* Nb4NiN (space group P4/mcc): ML-r2SCAN K/μ 2.24
* Na2BeAs2Pd2S9 (space group I4/mcm): ML-r2SCAN K/μ 1.90
* FeGe4Ni3Sc2 (space group P-4m2): ML-r2SCAN K/μ 2.88
* V5Mo4Al (space group P4/mmm): ML-r2SCAN K/μ 2.76
* BiInSn4 (space group C2/m): ML-r2SCAN K/μ 5.92
* CoIn5La (space group P4/mmm): ML-r2SCAN K/μ 1.67
* Ca17Ir21LaP7Rh (space group R-3m): ML-r2SCAN K/μ 2.27
* Rb5Mg3Be2Te6O4 (space group P6/mmm): ML-r2SCAN+rVV10 K/μ 2.10
* MgPtAl3 (space group Pnma): ML-r2SCAN K/μ 2.53
* Cu2GeMg2Sn (space group P-4m2): ML-r2SCAN K/μ 1.92
* Y3Pt2Si3 (space group Cmcm): ML-r2SCAN K/μ 1.69
* PdTe2Zr6 (space group P-62m): ML-r2SCAN K/μ 2.02
* AsBaP3Zn5 (space group P2_1/m): ML-r2SCAN+rVV10 K/μ 1.84
* Ca3FeN2F (space group P4/mmm): ML-r2SCAN K/μ 1.59
* ErIO (space group P4/nmm): ML-r2SCAN+rVV10 K/μ 1.49
* BGaScZr2 (space group P1): ML-r2SCAN K/μ 1.41
* Pt5Yb3 (space group P-62m): ML-r2SCAN K/μ 2.73
* Ca2HfO6Ta (space group P2_1/c): ML-r2SCAN K/μ 2.07
* As3FeH2O10 (space group P2_1/c): ML-r2SCAN+U K/μ 1.42
* InSnBi (space group I4/mmm): ML-r2SCAN+rVV10 K/μ 4.00
* Al5P3Te3 (space group Pmm2): ML-r2SCAN K/μ 1.67
* AlAuNi7Sn6Zr8 (space group P-3m1): ML-r2SCAN K/μ 1.90
* NaSrBi (space group P-62m): ML-r2SCAN+rVV10 K/μ 1.33
* AlFe2Hf12In3 (space group Amm2): ML-r2SCAN K/μ 2.00
* Ir3O5 (space group P2_1/c): ML-r2SCAN K/μ 2.64
* La2Sb4SrY (space group P2/m): ML-r2SCAN K/μ 2.29
* Zr5Fe4P (space group P4/mmm): ML-r2SCAN K/μ 2.84
* Nb2Y3Ni (space group P-4): ML-r2SCAN K/μ 2.50
* PdCu(SO3)2 (space group P-1): ML-r2SCAN K/μ 2.14
* Sc6Y2Zr (space group P-62m): ML-r2SCAN K/μ 1.75
* Hf3TaSb4 (space group P-3m1): ML-r2SCAN K/μ 1.83
* MgN6Nb5 (space group C2/m): ML-r2SCAN K/μ 1.78